Predictions of a model fitted to DFT for possibly hypothetical materials

ML-DFT-r2SCAN predicts that Pr2Y2AsP3O16 [Amm2] has a cell volume per atom of 13.3 Å³ per atom.

ML-DFT-r2SCAN predicts that Hg$_2$Nd$_2$O$_5$ [P1] has a cell volume per atom of 16.8 Å³ per atom.